Values estimated by a neural network (not calculations):

We ran ML-r2SCAN+rVV10 on Bi2CaS4 (P21/c) and found that its predicted bandgap is 1.71 eV.
When monoclinic Nb8O26Sr5Tl2 (C2/m) is calculated with ML-DFT (r2SCAN), the bulk modulus B_0 is 66 GPa.
We ran ML-BEEF-vdW, on RPBE's structures on the (100) surface of Y2O3 (Pbcn) and found that its adsorption energy ΔE_H calculated with the BEEF-vdW functional is 0.93 eV.
When triclinic Br3CKN2Sr2 (P-1) is calculated with ML-DFT (r2SCAN), the optical dielectric constant is 2.90.
When tetragonal AlNiPt2 (P4/mmm) is calculated with ML-DFT (r2SCAN), the electrical resistivity at 300 K is 14.0 micro-ohm cm.
We ran ML-DFT (r2SCAN) on PdGe11O24 (P-4) and found that its m_h* is 11.0 m_e.
When the junction between CaZrO3 and KTaO3, coherently strained to (001)-oriented KTaO3 is calculated with an ML model of a dielectric-dependent hybrid + spin-orbit coupling (remark: this method failed a lab check), the ΔE_v (CaZrO3 relative to KTaO3) is -0.27 eV.
We ran ML-r2SCAN+rVV10 on the orthorhombic Ba3O7Th(110) surface (Imm2) and found that its surface formation energy is 0.77 J/m².
When HgCdP4 (Pc) is calculated with ML-DFT (r2SCAN), the orientation-averaged linear expansion coefficient α(300 K) is 7.8 ppm/°C.
When the tetragonal Co9GdSi2(101) surface (I41/amd) is calculated with ML-DFT (r2SCAN), the work function Φ is 4.06 eV.
We ran ML-hybrid DFT (HSE06) on Al5Ga5Cu2S16 (R3) and found that its optical dielectric constant is 5.04.
We ran ML-RPBE on the tetragonal B9Hf5Mo5P6(111) surface (I-42d) and found that its RPBE adsorption energy of OH is -1.31 eV.
We ran ML-hybrid DFT (HSE06) on the cubic ordered In0.25Ga0.75As(110) surface (P-43m) (from the bulk band edges) and found that its valence band maximum below the vacuum level is 5.25 eV.
When a N_O center in monoclinic O2Si (C2/c) is calculated with ML-hybrid DFT (HSE06) (remark: further charges may be stable), the (+/0) thermodynamic transition level above the valence band edge is 1.27 eV.
When a neutral V_Ti center in cubic Fe7Ni16Ti6 (Fm-3m) (Ti-rich growth conditions) is calculated with ML-DFT (r2SCAN), the energy of formation is 3.04 eV.
We ran ML-r2SCAN+rVV10 with HSE06 band edges on Ag(111) on Y2Si2O7(111) (thortveitite structure) and found that its electron injection barrier is 2.66 eV.
When a Zr_La center in orthorhombic Al9C12Ga3La4 (Cmc21) (under the most favorable growth conditions for the defect) is calculated with ML-r2SCAN with HSE06 band edges (remark: further charges may be stable), the defect formation energy E^f for a mid-gap Fermi level is 1.22 eV.
When rhombohedral In2Na2S3Se (R-3m) is calculated with ML-r2SCAN+rVV10, the average lattice thermal conductivity κ_L at 300 K without isotope scattering (Boltzmann transport equation, r2SCAN) is 2.66 W/mK.
We ran ML-r2SCAN+rVV10 on a-Ta-Hf-Nb-O (cation ratio Ta:Hf:Nb = 78:11:11) (remark: a learned potential made the glass) and found that its modulus of elasticity is 93 GPa.
When V/S site exchange in orthorhombic BaCuS3V (Cmcm) (charge: 0) is calculated with ML-DFT (r2SCAN), the formation energy of a close antisite pair is 5.54 eV.
When the (101) surface of Nb2RhC2 (P4/mnc) is calculated with ML-DFT (r2SCAN), the work function Φ is 3.95 eV.
When amorphous Ti0.7La0.3O1.59N0.18 on InGaAs2 is calculated with ML-r2SCAN with hybrid band edges (remark: a learned potential made the glass; this method failed a lab check), the conduction band offset (barrier for electrons) is 1.74 eV.
We ran ML-DFT (r2SCAN) on tetragonal GeO6Pt2 (P42/mnm) and found that its static dielectric constant κ is 12.5.
When orthorhombic Er3FO4 (Cmcm) is calculated with ML-DFT (r2SCAN), the optical dielectric constant is 3.37.